Y₂TaSc₅Au₂ (P4/mbm, no. 127) was studied in ML-DFT-r2SCAN, where its real part of the relative permittivity at 633 nm equals -3.2. Ba3SrGa (C2/m) was studied in ML-DFT-r2SCAN, where its real part of the relative permittivity at 633 nm equals -4.5. MgPdIr2Ga (Cmcm) was studied in ML-DFT-r2SCAN, where its real part of the relative permittivity at 633 nm equals -4.0. Pd2GaGe6 (P-1) was studied in ML-DFT-r2SCAN, where its real part of the relative permittivity at 633 nm equals -2.1. Within ML-r²SCAN+rVV10, YNbP (P4/nmm, no. 129) is found to have a real part of the relative permittivity at 633 nm of 5.5. CrNb₂Te₄ (C2/m, no. 12) was studied in ML-DFT-r2SCAN, where its real part of the relative permittivity at 633 nm equals 9.7. Fe₂Sn₇SbIr₆ (R3̄m, no. 166) was studied in ML-DFT-r2SCAN, where its real part of the relative permittivity at 633 nm equals -0.4. Ho₃NiB₃Ir₃Ru₃ (P4/m, no. 83) was studied in ML-DFT-r2SCAN, where its real part of the relative permittivity at 633 nm equals 6.6. Al₂InGa₉Pd₈Rh₄ (R3, no. 146) was studied in ML-DFT-r2SCAN, where its real part of the relative permittivity at 633 nm equals 0.7. Within ML-DFT-r2SCAN, Ba₄TaZnAs₆Rh₈ (P4̄m2, no. 115) is found to have a real part of the relative permittivity at 633 nm of 3.2. Ba₃Ca₂Y₃Al₁₆ (P3m1, no. 156) was studied in ML-DFT-r2SCAN, where its real part of the relative permittivity at 633 nm equals -0.1. Within ML-DFT-r2SCAN, AlPtPdIn (F4̄3m, no. 216) is found to have a real part of the relative permittivity at 633 nm of -5.6. Within ML-DFT-r2SCAN, LaNiRhPt (Pmmm, no. 47) is found to have a real part of the relative permittivity at 633 nm of 3.0. Hf₆CuAs₂ (P6̄2m, no. 189) was studied in ML-DFT-r2SCAN, where its real part of the relative permittivity at 633 nm equals 3.0. Within ML-DFT-r2SCAN, La₁₂Re₅Ag₁₅ (P6̄2m, no. 189) is found to have a real part of the relative permittivity at 633 nm of -4.8. La₃Zn₂In (Cmcm, no. 63) was studied in ML-DFT-r2SCAN, where its real part of the relative permittivity at 633 nm equals -5.9.